Machine-learning estimates, not calculations

Crystal & Method & Remark & Separation work [J/m²] \\
\hline
MgGeN2 (010) on a CdP2 (110) substrate & estimated r2SCAN+rVV10 & - & 0.83 \\
PtCoO2 (0001) on a RbAgO (110) substrate & estimated r2SCAN+rVV10 & this method failed a lab check: work of separation & 1.58 \\